Compound; Symmetry; Theory; Remark; Result
ZnBeS2; Pna21; ML-r2SCAN+rVV10; -; shear modulus 50 GPa
amorphous Se-Si-Sb-Te (25 at.% Si, 17 at.% Sb and 12 at.% Te, balance Se); -; ML-r2SCAN with HSE06's shift; "a learned potential made the glass; this method failed a lab check"; estimated E_Tauc 1.52 eV